At room temperature the ML-estimated E_g of InZn<sub>0.0048</sub>Mg<sub>0.0012</sub>Se is approximately 1.97 electron volts.
At room temperature the ML-estimated E_g of Li<sub>2</sub>BeSnS<sub>4</sub> is approximately 3.47 electron volts.
At room temperature the ML-estimated E_g of RhFeF<sub>5</sub> is approximately 2.03 electron volts.
At room temperature the ML-estimated E_g of C0.7N0.3 is approximately 2.95 electron volts.
At room temperature the ML-estimated E_g of KTi0.17Te1.83S6 is approximately 1.78 electron volts.
At room temperature the ML-estimated E_g of Pnma Cs2RbBr2P is approximately 2.43 electron volts.
At room temperature the ML-estimated E_g of RbSmGeTe<sub>4</sub> is approximately 1.21 electron volts.
At room temperature the ML-estimated E_g of Na2SrSiS4 is approximately 4.11 electron volts.